{"formula": "PuSrSe₄", "sg": "No. 12", "xc": "ML-r2SCAN and HSE06", "intensity of the strongest infrared line [km/mol]": 329}